1. Fe₄Si₇ (space group R-3c): ML-r²SCAN highest plasma frequency 1.9 eV
2. Ti₂In₂S (space group R-3m): ML-r²SCAN highest plasma frequency 4.6 eV
3. La₃Ru₄Ti (space group Pmmm): ML-r²SCAN highest plasma frequency 5.0 eV
4. CaAuZn₁₁ (space group C2/m): ML-r²SCAN highest plasma frequency 6.7 eV
5. ordered Mg₀.₇₅Zn₀.₂₅Rh (space group P4/mmm): ML-r²SCAN highest plasma frequency 6.8 eV
6. Zr₂MgRu₄Sn₃ (space group P-4m2): ML-r²SCAN highest plasma frequency 3.1 eV
7. NaLi7Hg4Bi4 (space group P2/c): ML-r2SCAN+rVV10 highest plasma frequency 2.6 eV
8. Ta7V16Cr16Ir (space group R-3m): ML-r²SCAN highest plasma frequency 3.2 eV
9. ScSn₅Co₆ (space group Immm): ML-r²SCAN highest plasma frequency 3.5 eV
10. Y₃Mn₂Ge₇ (space group Cmmm): ML-r²SCAN highest plasma frequency 3.5 eV
11. Ca₄NiAl₅ (space group P4/mmm): ML-r²SCAN highest plasma frequency 4.8 eV
12. SiMgIr (space group P-62m): ML-r²SCAN highest plasma frequency 5.7 eV